Estimates from a network trained on simulations for real and hypothetical materials (not first-principles results)

Formula; Symmetry; Theory; Compression modulus [GPa]
orthorhombic Fe2Co5B4; Fmmm; ML-DFT (r2SCAN); 248
tetragonal Ti8Cu3Zn; P4/mmm; ML-DFT (r2SCAN); 131
tetragonal Sr5OSe4; I4; ML-r2SCAN+rVV10; 47.2
hexagonal Au2Ga2Sn; P63/mmc; ML-DFT (r2SCAN); 89
trigonal ordered ScAs0.5P0.5; P3m1; ML-DFT (r2SCAN); 94
monoclinic BaSnIr2O6; C2/m; ML-DFT (r2SCAN); 100
monoclinic NaNi2TlO6; P2/m; ML-r2SCAN+U+rVV10; 77
Mo5Si3C; P63/mcm; ML-DFT (r2SCAN); 258
Zn2Si24Ni3P12W2; P1; ML-DFT (r2SCAN); 111
K2NaAlP2; Ibam; ML-DFT (r2SCAN); 28.8
orthorhombic ordered Mg0.4Cd0.2Zn0.4S; Imm2; ML-r2SCAN+rVV10; 68
tetragonal Mg2ZrCu; P4/mmm; ML-DFT (r2SCAN); 72
monoclinic Ho2TiVO6; P2/c; ML-DFT (r2SCAN); 186
Sc3Ni2Cu3Te12; R-3; ML-DFT (r2SCAN); 49.6
cubic Tb2ReZn; Fm-3m; ML-DFT (r2SCAN); 93
Y5Sn2As2; Cmce; ML-DFT (r2SCAN); 70
BiMnO4; C2/c; ML-r2SCAN+U; 81
tetragonal Ta5FeCu2Pt3; P4/mbm; ML-DFT (r2SCAN); 227
tetragonal Mg2Sc4Pd15; I4/mmm; ML-DFT (r2SCAN); 145
tetragonal Zr2AuAl2; P4/mbm; ML-DFT (r2SCAN); 130
monoclinic Y6MnSe2S3; C2/m; ML-DFT (r2SCAN); 77
monoclinic ordered Ga0.75Al0.25N; Pm; ML-DFT (r2SCAN); 201
ZnIn2S3; C2/m; ML-r2SCAN+rVV10; 34.5
monoclinic FeGa5B3As8O32(AsO4); C2; ML-r2SCAN+U; 41.1